Estimates for ideal, clean interfaces

Calculations on tetragonal Mo2N(001) deposited on cubic PbTiO3(100) with estimated r²SCAN+rVV10 (remark: this method failed a lab check: work of separation) yield a work of separation of 2.2 J/m².

Calculations on γ-Ni(110) deposited on ζ-Fe2N-type V2C(110) with estimated r²SCAN+rVV10 yield a work of separation of 5 J/m².

Calculations on hexagonal WC(10-11) deposited on cubic AlAs(110) with estimated r²SCAN+rVV10 (remark: this method failed a lab check: work of separation) yield a work of separation of 2.3 J/m².

Calculations on hexagonal LiO(10-10) deposited on orthorhombic Bi2O2S(110) with estimated r²SCAN+rVV10 yield a work of separation of 0.4 J/m².

Calculations on cubic PbSe(110) deposited on cubic ZrO2(110) with estimated r²SCAN+rVV10 yield a work of separation of 0.8 J/m².

Calculations on monoclinic YTaO4(001) deposited on cubic MgS(100) with estimated r²SCAN+rVV10 yield a work of separation of 1.5 J/m².

With estimated r²SCAN+rVV10, we obtain for tetragonal CoPt(101) deposited on cubic Rb2O(110) (remark: this method failed a lab check: work of separation) a work of separation of 0.9 J/m².

With estimated r²SCAN+rVV10, we obtain for hexagonal NiSb(10-11) deposited on rhombohedral Cs2O(0001) (remark: this method failed a lab check: work of separation) a work of separation of 0.5 J/m².

With estimated r²SCAN+rVV10, we obtain for Pmc21 AlInN2(010) [wurtzite (10-10)] on Fm-3m BaO(100) a work of separation of 1.1 J/m².

Calculations on hexagonal Re(0001) deposited on hexagonal TiB2(0001) with estimated r²SCAN+rVV10 yield a work of separation of 5.9 J/m².

Calculations on P-6m2 TaN(10-10) on P21/c MoO2(010) with estimated r²SCAN+rVV10 yield a work of separation of 1.2 J/m².

Calculations on cubic RhSi(110) deposited on cubic CsPbF3(110) with estimated r²SCAN+rVV10 (remark: this method failed a lab check: work of separation) yield a work of separation of 0.9 J/m².